Values estimated by a neural network for possibly hypothetical materials (not calculations).

ML-r2SCAN+rVV10 with HSE06 band edges predicts that the CaF2 (111)–Sc (0001) interface has an n-type Schottky barrier height of 1.99 eV.
ML-r2SCAN gives Au6Ba3C9Si in No. 2 a modulus of rigidity (G) of 33.3 GPa.
ML-r2SCAN predicts that Li5Ba6Cu5MgAl4Si2S24 in P1 has a bulk modulus of 47.4 GPa.
ML-r2SCAN+rVV10 gives an AuBa6N(0001) slab in No. 162 a work function of 2.76 eV.
ML-r2SCAN gives Zr16Sc16Ag7Pd in P312 a plasma frequency of 1.78 eV.
ML-r2SCAN+rVV10 predicts that monolayer MoSSe (Se side down) on a HfTe2 electrode has a work per unit area to rigidly separate the interface of 0.26 J m⁻².
ML-HSE06+SOC predicts that the Ga0.5Al0.5Sb/In0.625Al0.0625Ga0.3125As interface (substrate: InAs(110)) (remark: this method failed a lab check) has a VBO (Al0.5Ga0.5Sb − In0.625Al0.0625Ga0.3125As) of 0.38 eV.
ML-r2SCAN+rVV10 gives R-3c InF3(01-12) on Pmc21 AlGaN2(100) [wurtzite (11-20)] (remark: this method failed a lab check) an ideal work of separation of 2.39 J m⁻².